Estimates, from a fitted model

# ML-estimated band gap [eV]; ML-estimated bulk modulus B [gigapascals]; ML-estimated Debye temperature Θ_D [kelvins]; ML-estimated atomic volume [Å^3]; ML-estimated highest zone-centre phonon frequency [wavenumbers]
CdLaSnO4 | 3.3 130 360 14.6 646
Fe2GeS4 | 1.0 68 340 18.7 421
Cs1 O6 Te2 Y1 | 3.6 33 230 18.8 792
Cl3La3O2 (C2221) | 1.1 55 250 23 424
Pd3 Se4 Tl2 (Fddd, No. 70) | 1.0 36 150 23 239
CuAl0.9Cr0.1O2 | 3.4 190 590 10.3 797
In1.45Ag0.55Se2.65 | 1.1 34 170 28 226
Ga1.4Pr0.6O3 | 4.2 150 470 12.3 771
Cd1 Cl12 Cs4 Tb2 | 5.8 21 170 32 303
ScGa0.94Y0.06S3 | 2.5 49 310 22 419
Si1.02S1.8O0.2 (P-3m1, No. 164) | 4.0 19 280 24 877
Cs3PrI6 (Fm-3m) | 3.8 10 94 52 133
Ga2Se4Ni | 1.2 39 220 22 309
ScVTe3 | 0.13 43 210 26 264
Ba0.14Cd0.86MgSe2 | 2.7 49 210 27 301
B1 P1 Se4 (Ibam, No. 72) | 2.1 15 170 25 696
Al0.8La0.2N | 4.1 170 650 11.9 843
Na2In2SiTe6 | 1.8 19 140 34 384
Te0.42W0.58O2 | 2.3 58 270 14.7 897
As9 Ba9 N25 Ti2 Zr1 | 2.4 80 360 16.2 1011
YbTiO3 (P63cm) | 1.4 170 460 11.5 643
Ag1 Al3 Cs2 Se6 | 2.9 20 160 31 430
CaTi0.91Si1.09O5 | 3.8 120 630 11.5 998
Na0.2Ag0.8YTe4O10 (P4_2/nbc, No. 133) | 3.4 44 260 16.2 772